Estimates, from a fitted model

Columns: ML-estimated electronic dielectric constant; ML-estimated total thermal conductivity [W/m·K]; ML-estimated Debye temperature [K]
Hf₀.₉₄Gd₀.₀₆O₁.₉ [Fm3̄m], 4.54 4.5 460
BaNa₂WO₅, 3.27 1.5 310
Tb4Zn3O9, 3.87 3.5 390
Hf₀.₆₈Y₀.₃₂O₁.₉, 4.23 3.1 470
Sc₂FeTe₄, 12.3 1.6 210
Si(La3O5)4, 3.97 2.1 370
Sn0.7Pb0.3S, 14.0 0.59 210
Fe₂.₈₄O₃.₈₈N₀.₁₂, 6.5 6.8 530